hexagonal YSc3Ge8Ir4 (P6_3/mcm) | ML-r²SCAN | room-temperature resistivity: 64 μΩ cm
monoclinic Cs2PbZn2S4 (C2/m) | ML-r2SCAN and r2SCAN+rVV10 | static dielectric constant κ: 18.5
Pnma Ru2Si(001) on Pnma GeSe(100) | ML-r2SCAN+rVV10 with HSE06 band edges (remark: this method failed a lab check) | Schottky barrier height for electrons: 0.55 eV
PtGa2Al6 (P21) | ML-r²SCAN | bare plasma frequency ωpl: 4.67 eV
tetragonal Ca2OSe (P4/nmm) | ML-r2SCAN+rVV10 | estimated bandgap energy: 2.89 eV
Pb(111) on top of MoC(10−10) | ML-r2SCAN+rVV10 (remark: this method failed a lab check) | separation work: 1.66 J/m^2
monoclinic C16H20N2O (C2) | ML-r²SCAN | average linear thermal expansion coefficient at 300 K: 23.8 ppm/K
monoclinic La2TiSiSbNO7 (Cc) | ML-r2SCAN+rVV10 | shear modulus: 50 GPa
Ca2SnTe4 (Cmmm) | ML-r2SCAN+rVV10 | effective mass of a hole (m*h): 0.58 m₀
TaC(100)/1L-SnS2 | ML-r2SCAN+rVV10 with HSE06 band edges (remark: this method failed a lab check) | Schottky barrier height for electrons: 0.14 eV
RbTc2(P2O7)2 (P-1) | ML-HSE | estimated bandgap energy: 2.18 eV
cubic strontium aluminum tantalate (Sr2AlTaO6) (I-43d), praseodymium substitutional on strontium (Pr_Sr) | ML-r2SCAN with HSE06 band edges (remark: further charges may be stable; 4f levels left out) | (+/0) level relative to the valence band maximum: 4.69 eV
triclinic Ba14Ca2Si4Sb2O3 (P-1) | ML-r2SCAN+rVV10 | electron effective mass: 0.59 m₀
Be7Fe21Bi2Te30S (P-3m1), at 300 K | ML-r2SCAN+rVV10 | lattice thermal conductivity κ_pure of isotopically pure material: 1.57 W/(m·K)
hexagonal Ca3LaSc4Bi4 (P6_3mc) | ML-r2SCAN+rVV10 | bare plasma frequency ωpl: 1.69 eV
amorphous Al94Zr6 oxynitride with 41% N | ML-r2SCAN+rVV10 (remark: a learned potential made the glass) | density (d): 3.29 g/cm3
tetragonal Pd2IrSn (I-4m2) | ML-r²SCAN | formation energy from the elements: -0.22 eV atom⁻¹
a-Ge0.5Er0.5O1.07N0.46/GaN interface | ML-r2SCAN with hybrid band edges (remark: a learned potential made the glass; this method failed a lab check; 4f levels left out) | ΔEc (Ge0.5Er0.5O1.07N0.46 relative to GaN): 1.02 eV
triclinic BaCd2CuF8 (P-1) | ML-r2SCAN+U | estimated bandgap energy: 3.26 eV
monoclinic AlSbSe2S2 (C2), (20-1) surface | ML-r2SCAN+rVV10 | E_surf: 0.32 J/m^2
CuPd(110) on top of YAlO3(001) | ML-r2SCAN+rVV10 with HSE06 band edges | Schottky barrier height for electrons: 3.94 eV
monoclinic NdTm3S6 (P2_1/m) | ML-r²SCAN | electron effective mass: 0.67 m₀
rhombohedral Sr2Zr7O16 (R-3) | ML-r²SCAN | isotopically pure average lattice thermal conductivity at 300 K (r2SCAN, BTE): 6.0 W/(m·K)
As17Ga8S9Se20Te46 glass | ML-r2SCAN+D3 (remark: a learned potential made the glass) | formation energy per atom (ΔEf): -0.05 eV atom⁻¹